Approximate values from a learned model for materials that may not exist:

Calculations on MgCu$_2$ on c-BN (001) with ML-r2SCAN yield an interface energy of 4.00 J/m².

Calculations on Al0.625Ga0.375As/In0.0625Ga0.9375As0.875P0.125 on GaAs(001) with ML-HSE06 + spin-orbit coupling (remark: this method failed a lab check) yield a hole barrier from the first layer into the second of -0.33 eV.

Calculations on ErAu on 4H-SiC(000-1) with ML-r2SCAN with HSE06 band edges (remark: this method failed a lab check; 4f levels left out) yield an electron barrier of 1.83 eV.

Calculations on crystalline TiPtC2 on amorphous HfO2 with ML-r2SCAN (remark: a learned potential made the glass) yield a unrelaxed work of separation of 1.86 J/m².